Rough figures, taken from calculations and perturbed at random

Task: estimate the approximate HSE06 result for substitutional C on the N site and substitutional C on the N site side by side in cubic BN.
Answer: stabilization energy of the pair in C_N(-1) + C_N(-1) → C_N–C_N(-2) -0.57 eV

Task: estimate the approximate HSE06 result for a nearest-neighbor pair of interstitial Li and substitutional Au on the Si sublattice in silicon.
Answer: charge-conserving binding energy for Au_Si(-1) + Li_i(+1) + e⁻ → Au_Si–Li_i(-1) 1.24 eV

Q: What does approximate HSE06 give for the Ta_Hf substitutional defect and substitutional Y on the Hf site on neighbouring sites in monoclinic HfO2 (P21/c)?
A: The reaction energy gain for Ta_Hf(+1) + Y_Hf(0) → Ta_Hf–Y_Hf(+1) is -0.03 eV.

Task: estimate the approximate HSE06 result for the nearest-neighbour pair of the N-on-O substitution and the Zr_Al substitutional defect in alpha-Al2O3 (R-3c).
Answer: binding energy (positive if they attract) (N_O(-1) + Zr_Al(-1) → N_O–Zr_Al(-2)) -1.15 eV

Q: What does approximate HSE06 give for a vacancy left by a missing Si atom adjacent to C on the Si sublattice in zinc-blende SiGe (F-43m) (an ordered alloy) (remark: C_Si–v_Si(0) can rearrange into a lower defect; C_Si–v_Si can rearrange into a lower defect; C_Si(0) can rearrange into a lower defect)?
A: The association energy for C_Si(0) + v_Si(0) → C_Si–v_Si(0) is 0.18 eV.

Task: estimate the approximate HSE06 result for In at a site normally held by Cd adjacent to the Te vacancy in zinc-blende CdTe (F-43m).
Answer: fixed-charge binding energy (q = +3) -0.97 eV

Q: What does approximate HSE06 give for a nearest-neighbor pair of Mg replacing a Si atom and a C_O substitution in α-quartz SiO2 (P3221) (remark: C_O–Mg_Si(+1) may not be converged)?
A: The charge-conserving binding energy for C_O(+2) + Mg_Si(-1) → C_O–Mg_Si(+1) is 7.27 eV.

Q: What does approximate HSE06 give for the Y_Hf-Y_Zr pair in HfZrO4 (Pc) (an ordered alloy) (remark: the host may rearrange around Y_Hf–Y_Zr(+1); the host may rearrange around Y_Hf(+1))?
A: The binding energy (positive if they attract) (Y_Hf(+1) + Y_Zr(0) → Y_Hf–Y_Zr(+1)) is 0.73 eV.